# Approximate values from a learned model for real and hypothetical materials (not simulated directly)

| Formula | Space group | System | Functional | Remark | Result |
|---|---|---|---|---|---|
| tetragonal Ba3TiS5 | I4/mcm, no. 140 | Cl(S) | ML-DD-RSH-CAM | further charges may be stable | transition level above valence band (+1/0) 2.36 eV |
| CaS(100)/BaO2(001) junction | - | - | ML-r2SCAN+rVV10 with HSE06 band edges | - | valence offset (film less substrate) 0.78 eV |
| film of K2Te(111) on CdP2(100) | - | - | ML-r2SCAN+rVV10 | this method failed a lab check | work of separation 0.45 J/m² |
| tetragonal BaWO4 | I41/a, no. 88 | Cl(O) | ML-hybrid DFT (HSE06) | further charges may be stable | transition level above valence band (0/-1) 5.33 eV |